Surrogate-model predictions

The Cu_Hf substitutional defect next to Ba at a site normally held by Hf in monoclinic HfO2 was studied in ML-HSE06, where its stabilization energy of the pair in Ba_Hf(0) + Cu_Hf(0) → Ba_Hf–Cu_Hf(0) equals 1.88 eV.
Within ML-predicted HSE06, a complex of the Li_i defect and Si on the Al sublattice at nearest-neighbour separation in α-Al2O3 is found to have a binding energy for all-neutral constituents of 3.1 eV.
A complex of C at a Zr site and Te at an O site in monoclinic ZrO2 was studied in ML-estimated HSE06, where its pair binding energy for a Fermi level at the host's own trapped hole's level equals 2.28 eV.